To the reader: each result here is what a machine-learned model estimates the named functional would give, not a calculation or measurement. Some random noise has been added.

Surrogate hybrid DFT (HSE06) puts the capture energy (drop in energy on adding one neutral interstitial to the neutral cluster) for the vacancy-dopant cluster C2V in Ge after capturing an extra O atom between lattice sites at 2.1 eV.
Going by surrogate hybrid DFT (HSE06), the E$_{b}$ (neutral defects, positive means attraction) for N$_{Si}$-Ni$_{Si}$ in zinc blende Si$_{0.5}$Ge$_{0.5}$ (F-43m, ordered alloy) should be 1.1 eV.
The surrogate hybrid DFT (HSE06) binding energy for neutral defects (energy cost of separating the pair) for a substitutional Mn impurity at the Ge site paired with a substitutional In impurity at the Ge site (Mn<sub>Ge</sub>–In<sub>Ge</sub>) in zinc blende SiGe (#216, modeled as an ordered alloy) is about 0.4 eV.
Property: total binding energy (fully separated minus clustered, neutral charge states throughout); system: the Be3BiV cluster in diamond cubic Si (Fd-3m); surrogate hybrid DFT (HSE06) value: 7.0 eV.
